These calculated values have been blurred a little, so none is exact

With approximate HSE06, we obtain for the F-on-O substitution directly beside one N atom in place of a host O atom in Hf0.5Zr0.5O2 in hafnia's polar orthorhombic form, with Hf and Zr in alternate (001) planes a reaction energy gain for F_O(0) + N_O(-1) → F_O–N_O(-1) of 0.49 eV. With approximate HSE06, we obtain for C in interstitial configuration [+2] in wurtzite ZnO a long-range migration barrier (within the (0 0 1) plane) of 1.61 eV. With approximate HSE06, we obtain for the Cd_Ga-Mg_Ga complex in wurtzite GaN (P63mc) a binding energy in the neutral charge state of 0.39 eV. Calculations on mobile interstitial Cl with charge +1 in Al2O3 (θ-phase) with approximate r2SCAN yield a diffusion barrier (along [0 1 0]) of 0.36 eV. With approximate HSE06, we obtain for Si replacing a Hf atom next to a vacant Hf site in monoclinic HfO2 (remark: the host may rearrange around Si_Hf–v_Hf(0); Si_Hf–v_Hf can rearrange into a lower defect) a 0/-3 level, VBM-referenced of 2.26 eV.